Wherever a method is named below, the value is a machine-learned estimate of what it would give, not a calculation or measurement. Some random noise has been added.

The ML-predicted r2SCAN number for the dopant segregation energy of a single Nb interstitial at the boundary between Si (001) and a film of amorphous Al₂Mg₂O₅ (remark: an idealized interface; a learned potential made the glass) is about -0.49 eV.
What does ML-predicted r2SCAN give for the minimum segregation energy (interface minus semiconductor interior, at the most favourable site) of the Ti interstitial at the interface between Ga and Ge (001) (remark: an idealized interface)? -2.8 eV.
Note that the ML-predicted r2SCAN relaxed work of separation (cost per unit area of detaching the film, with the impurity on the more favourable face) for Pd (001) on SrMoO₃ (110) with Al at an areal density of 11.3 nm^-2 between them (remark: not checked against measurements) is 2.2 J/m2.
As for Si containing an interstitial C atom attached to a vacant site bordered by one In in substitutional positions (remark: all defects neutral), the stepwise interstitial binding energy with ML-predicted HSE06 comes out at about 5.0 eV.
The ML-predicted r2SCAN value of the segregation energy (negative when the best interface site is more stable than a site inside the semiconductor) for a single Co interstitial at the buried interface of amorphous SiO₂-covered Ge (001) (remark: an idealized interface; a learned potential made the glass) is -0.4 eV.
Question: For Bi at a site normally held by Si at the Zr₂Si/SiGe (001) interface (remark: an idealized interface), what is the segregation energy (best interface site versus semiconductor bulk, negative values favour pile-up) in ML-predicted r2SCAN? Answer: about -1.04 eV.
Entry for the P_Si substitutional defect at the boundary between Si (001) and a film of LaGe (remark: an idealized interface): ML-predicted r2SCAN segregation energy per dopant atom = about -1.9 eV.
According to ML-predicted HSE06, the complex binding energy for neutral defects (> 0 is attractive) for Be on Ge's site next to interstitial W in zinc-blende SiGe (F-43m, an ordered alloy) equals about 1.8 eV.
We report the ML-predicted HSE06 association energy for neutral pair from neutral constituents (positive if bound) for Na on B's site next to interstitial Ta in BN (F-43m) as about 7.40 eV.
The ML-predicted HSE06 data give the binding energy (positive if they attract) (between neutral defects) for Br on Si's site next to Y on Si's site in diamond cubic Si (Fd-3m) as 3.2 eV.
In this work, the best-site segregation energy for an extra Cr atom between lattice sites sitting between the amorphous AlO₁.₂₉N₀.₁₄ film and the Si (001) surface (remark: an idealized interface; a learned potential made the glass) at the ML-predicted r2SCAN level is about 0.1 eV.
As for Zn on the Si sublattice at the boundary between Si (111) and a film of TiGe₂ (remark: an idealized interface), the interfacial segregation energy with ML-predicted r2SCAN comes out at -1.72 eV.
